Estimates, from a fitted model

# ML-estimated band gap [electron volts]; ML-estimated volume per atom [Å³]; ML-estimated polycrystalline shear modulus [gigapascals]
Mg0.43Zn0.57O: 4.2, 11.75, 50
CdLu2Se4Te3Yb2: 1.1, 28.1, 21.5
Ba₃MoO₆: 3.0, 16.78, 28.2
Cd₀.₅In₂.₀₇Ga₀.₁₈Ag₀.₂₅Te₄: 0.8, 34.1, 14.2
Rb₄SiSe₄: 2.8, 35.1, 7.0
Cs4Hg0.97Pt0.03Se4HO0.5: 1.5, 35.2, 6.7
KZn2BCl2S0.3O2.7: 6.0, 21.1, 13.2
Gd₂CeMgO₆: 3.4, 13.10, 75